# Approximate values from a learned model for possibly hypothetical materials (not first-principles results)

compound; symmetry; theory; remark; result
Cs10ThCu2Sn2As4P4; I-4; ML-r2SCAN+rVV10; without LO-TO splitting; highest Γ-point phonon frequency 354 cm⁻¹
rhombohedral B2N5Sc3; R-3m, rhombohedral; ML-DFT (r2SCAN); -; estimated VBM–CBM gap 1.29 eV